Q: What does ML-DFT (r2SCAN) give for Ag4AuIn2 in I4/mmm?
A: The vl is 3.4 km s⁻¹.